# Values estimated by a neural network

formula & functional & remark & result \\
\hline
P4/nmm CaHCl(001) on R-3c LaAlO3(01-12) & ML-r²SCAN+rVV10 with HSE06 band edges & - & valence band offset of CaHCl with respect to LaAlO$_{3}$ -1.19 eV \\
tetragonal PrOI(001)/hexagonal GaN(10$\bar{1}$0) heterojunction & ML-r²SCAN+rVV10 with HSE06 band edges & 4f levels left out & valence band offset of PrOI with respect to GaN -0.79 eV \\
scheelite-type CaWO$_{4}$(001)/rhombohedral MgCN$_{2}$(01$\bar{1}$2) heterojunction & ML-r²SCAN+rVV10 with HSE06 band edges & - & valence band offset of CaWO$_{4}$ with respect to MgCN$_{2}$ -2.25 eV \\
scheelite-type SrZnF$_{4}$(112)/rhombohedral CdCN$_{2}$(01$\bar{1}$2) heterojunction & ML-r²SCAN+rVV10 with HSE06 band edges & - & valence band offset of SrZnF$_{4}$ with respect to CdCN$_{2}$ -3.89 eV \\
orthorhombic FeSe$_{2}$(001)/cubic Si(111) heterojunction & ML-r²SCAN+rVV10 with HSE06 band edges & - & valence band offset of FeSe$_{2}$ with respect to Si -0.25 eV \\
tetragonal SnO$_{2}$(110)/cubic YN(100) heterojunction & ML-r²SCAN+rVV10 with HSE06 band edges & - & valence band offset of SnO$_{2}$ with respect to YN -2.98 eV \\
P63/mmc YSF(10-10) on F-43m ZnS(100) & ML-r²SCAN+rVV10 with HSE06 band edges & - & valence band offset of YSF with respect to ZnS -0.80 eV \\
tetragonal SnO$_{2}$(100)/anosovite-type Ta$_{3}$N$_{5}$(110) heterojunction & ML-r²SCAN+rVV10 with HSE06 band edges & - & valence band offset of SnO$_{2}$ with respect to Ta$_{3}$N$_{5}$ -2.08 eV \\
tetragonal PrOCl(001)/spinel ZnCr$_{2}$O$_{4}$(100) heterojunction & ML-r²SCAN+rVV10 with HSE06 band edges & 4f levels left out & valence band offset of PrOCl with respect to ZnCr$_{2}$O$_{4}$ -0.43 eV \\
cubic KZnF$_{3}$(100)/rhombohedral BaTiO$_{3}$(11$\bar{2}$0) heterojunction & ML-r²SCAN+rVV10 with HSE06 band edges & - & valence band offset of KZnF$_{3}$ with respect to BaTiO$_{3}$ -1.68 eV \\
R-3m MgAl2Se4(0001) on Fdd2 Ba3P4(010) & ML-r²SCAN+rVV10 with HSE06 band edges & - & valence band offset of MgAl$_{2}$Se$_{4}$ with respect to Ba$_{3}$P$_{4}$ -1.46 eV \\
trigonal Tm$_{2}$O$_{2}$S(01$\bar{1}$1)/cubic Sc$_{2}$O$_{3}$(110) heterojunction & ML-r²SCAN+rVV10 with HSE06 band edges & 4f levels left out & valence band offset of Tm$_{2}$O$_{2}$S with respect to Sc$_{2}$O$_{3}$ 1.44 eV \\
Ia-3 Y2O3(110) on Pm-3m Ir3BiN(110) & ML-r²SCAN+rVV10 with HSE06 band edges & - & valence band offset of Y$_{2}$O$_{3}$ with respect to Ir$_{3}$BiN -2.56 eV \\
cubic CuCl(110)/tetragonal Ca$_{4}$Sb$_{2}$O(001) heterojunction, lattice match 2 & ML-r²SCAN+rVV10 with HSE06 band edges & - & valence band offset of CuCl with respect to Ca$_{4}$Sb$_{2}$O -1.17 eV \\
tetragonal HgCdTe$_{2}$(100) [zincblende (110)]/chalcopyrite CuAlTe$_{2}$(110) heterojunction & ML-r²SCAN+rVV10 with HSE06 band edges & - & valence band offset of HgCdTe$_{2}$ with respect to CuAlTe$_{2}$ -0.07 eV \\
rhombohedral NaErS$_{2}$(10$\bar{1}$4)/rhombohedral Ba$_{2}$NF(10$\bar{1}$4) heterojunction & ML-r²SCAN+rVV10 with HSE06 band edges & 4f levels left out & valence band offset of NaErS$_{2}$ with respect to Ba$_{2}$NF -0.69 eV \\